Q: What does an ML model of a learned potential give for amorphous Ge75La25 oxynitride with 24% N?
A: The density is 4.66 g/cm³.

Q: What does an ML model of a learned potential give for amorphous La67Si33 oxynitride with 27% N?
A: The density is 5.38 g/cm³.

Q: What does an ML model of a learned potential give for glassy (TiO₂)₀.₅₇(SiO₂)₀.₄₃?
A: The density is 3.12 g/cm³.

Q: What does an ML model of a learned potential give for glassy 58.7La₂O₃·22.2TiO₂·19SiO₂?
A: The density is 5.54 g/cm³.

Task: estimate the ML model of a learned potential result for glassy Ge₈As₁₆Te₅₆Se₂₀.
Answer: density 5.13 g/cm³

Q: What does an ML model of a learned potential give for glassy (SiO₂)₀.₈₄₉(Y₂O₃)₀.₁₁₇(TiO₂)₀.₀₃₄?
A: The density is 2.79 g/cm³.

Q: What does an ML model of a learned potential give for glassy (Ta₂O₅)₀.₇₇(Al₂O₃)₀.₂₃?
A: The density is 5.93 g/cm³.

Q: What does an ML model of a learned potential give for amorphous Al36Ta36Sb28 oxide?
A: The density is 5.04 g/cm³.

Q: What does an ML model of a learned potential give for amorphous Si87Sr13 oxynitride with 17% N?
A: The density is 2.70 g/cm³.

Q: What does an ML model of a learned potential give for glassy 65TiO₂·19BaO·16SiO₂?
A: The density is 4.21 g/cm³.

Task: estimate the ML model of a learned potential result for glassy Sb₉Se₈₄S₇.
Answer: density 4.21 g/cm³

Q: What does an ML model of a learned potential give for glassy Si₁₆Sb₂₈Te₅₆?
A: The density is 5.18 g/cm³.